{"compound": "AuOF", "space_group": "R-3", "system": "S on O's site", "method": "ML-r2SCAN with HSE06 band edges", "remark": "further charges may be stable", "transition level below conduction band (+1/0) [eV]": 2.80}
{"compound": "ZnCd2Te3", "space_group": "P42/mmc", "system": "Zn on Te's site", "method": "ML-DD-RSH-CAM", "remark": "further charges may be stable", "transition level below conduction band (+1/0) [eV]": 0.95}
{"compound": "LiNbO3", "space_group": "R-3", "system": "N on O's site", "method": "ML-r2SCAN with HSE06 band edges", "remark": "further charges may be stable", "transition level below conduction band (+1/0) [eV]": 3.35}
{"compound": "KBeAsO₄", "space_group": "P1, #1", "system": "chlorine substitutional on oxygen", "method": "ML-DD-RSH-CAM", "remark": "further charges may be stable", "transition level below conduction band (+1/0) [eV]": 3.26}
{"compound": "Sr₅Ga₆O₁₄", "space_group": "P2₁/c, #14", "system": "silicon substitutional on gallium", "method": "ML-DD-RSH-CAM", "remark": "further charges may be stable", "transition level below conduction band (+1/0) [eV]": 0.47}
{"compound": "C₈H₈Cu₂N₈", "space_group": "P2₁/c, #14", "system": "phosphorus substitutional on nitrogen", "method": "ML-r2SCAN+rVV10 with HSE06 band edges", "remark": "further charges may be stable", "transition level below conduction band (+1/0) [eV]": 3.53}
{"compound": "magnesium selenide (MgSe)", "space_group": "Fm3̄m, #225", "system": "bismuth substitutional on magnesium", "method": "ML-r2SCAN with HSE06 band edges", "remark": "further charges may be stable", "transition level below conduction band (+1/0) [eV]": 0.48}
{"compound": "InGeSe", "space_group": "R3̄m, #166", "system": "bromine substitutional on selenium", "method": "ML-r2SCAN+rVV10 with HSE06 band edges", "remark": "further charges may be stable", "transition level below conduction band (+1/0) [eV]": 0.00}